Estimated by a model fitted to DFT

compound, functional, work of separation [J/m²]
ZrGeO4(112)/ThSiO4(100), ML-estimated r²SCAN+rVV10, 2